These calculated values have been blurred a little, so none is exact.

Approximate r2SCAN predicts the E_seg (from bulk Ge) for the Ge/Si(110) heterostructure with an interfacial Ge or Si atom replaced by Al (1.59×10¹⁴ per cm²) to be about 0.07 eV.
The approximate r2SCAN result for the E_seg (from bulk Si) of the Si0.5Ge0.5/Si(110) heterostructure with an interfacial Ge or Si atom replaced by Bi (1.19×10¹⁴ per cm²) (remark: the alloy is an ordered stand-in) is about 0.1 eV.
Checked the approximate r2SCAN bulk-to-interface segregation energy ΔE_seg (InAs bulk reference) for H_i at the InAs/GaSb(001) heterointerface (1.33×10¹⁴ per cm²) and got about -0.03 eV.
Approximate r2SCAN bulk-to-interface segregation energy ΔE_seg (GaN bulk reference) for Al- or Ga-site Sc at the AlN-on-GaN(0001) interface (2.85×10¹⁴ per cm²): -0.1 eV.
Our approximate r2SCAN estimate of the bulk-to-interface segregation energy ΔE_seg (Si0.25Ge0.75 bulk reference) for Ge on (001)-oriented Si0.25Ge0.75 with B occupying Ge or Si lattice sites at the interface (1.59×10¹⁴ per cm²) (remark: the alloy is an ordered stand-in) is -0.09 eV.
Here the E_seg (from bulk Ge) for the F interstitial at the interface between Ge and the Si(001) substrate (1.69×10¹⁴ per cm²) is given by approximate r2SCAN as about -0.07 eV.
If approximate HSE06 is used for Fe in place of Al, Ga or In at the interface of In0.5Al0.5P on In0.5Ga0.5P(001) (1.55×10¹⁴ per cm²), the resulting bulk-to-interface segregation energy ΔE_seg (In0.5Ga0.5P bulk reference) is about -0.06 eV.
